ML estimates for materials that may not exist:

## ZrPtAl3 (I4mm), neutral Pt vacancy, Pt-rich
ML-r2SCAN results
defect formation enthalpy ΔH_f: 3.71 eV

## Ti2Zr3Mg (No. 123), neutral missing Mg atom, Mg-rich conditions
ML-r2SCAN results
defect formation enthalpy ΔH_f: 1.84 eV

## Cr2O3 (chromia) (No. 15), neutral missing O atom, O-rich conditions
ML-r2SCAN results
defect formation enthalpy ΔH_f: 5.33 eV

## Hf2AcC3 (No. 71), neutral missing C atom, C-rich conditions
ML-r2SCAN results
defect formation enthalpy ΔH_f: 0.12 eV

## Co2Ra2O5 (No. 46), neutral missing Ra atom, Ra-rich conditions
ML-r2SCAN results
defect formation enthalpy ΔH_f: 7.04 eV

## Y9Al8Cu3Bi4 (Cm), neutral Al vacancy, Al-rich
ML-r2SCAN results
defect formation enthalpy ΔH_f: 1.60 eV

## Hf2FeCu4Pd (I-43m), neutral Hf vacancy, Hf-rich
ML-r2SCAN results
defect formation enthalpy ΔH_f: 2.38 eV

## Zr2Sc2N3 (No. 12), neutral missing N atom, N-rich conditions
ML-r2SCAN results
defect formation enthalpy ΔH_f: 4.58 eV